Q: What does ML-r2SCAN give for trigonal Ba₆Lu₄Si₆Te₁₅S₆ (space group P3m1, trigonal)?
A: The conduction-band effective mass is 0.51 m_e.

Q: What does ML-r2SCAN+rVV10 give for orthorhombic Rb₂MoSe₄ (space group Pnma, orthorhombic)?
A: The conduction-band effective mass is 1.05 m_e.

Task: estimate the ML-r2SCAN+rVV10 result for C18H26N6O10 (space group P-1).
Answer: conduction-band effective mass 8.0 m_e

Task: estimate the ML-r2SCAN+U+rVV10 result for monoclinic CsRb₂NbFe₂Cl₁₄ (space group P2₁, monoclinic).
Answer: conduction-band effective mass 19.9 m_e

Task: estimate the ML-r2SCAN result for monoclinic Ca₁₁SiSnN₁₀ (space group P2, monoclinic).
Answer: conduction-band effective mass 0.38 m_e

Q: What does ML-r2SCAN+rVV10 give for monoclinic ZrNp₂Br₄F₈ (space group P2, monoclinic)?
A: The conduction-band effective mass is 38 m_e.

Q: What does ML-r2SCAN+rVV10 give for Sr6TiVTe3Se5 (space group C2/m)?
A: The conduction-band effective mass is 2.22 m_e.

Q: What does ML-r2SCAN give for monoclinic LaAu₂O₄ (space group C2/c, monoclinic)?
A: The conduction-band effective mass is 4.6 m_e.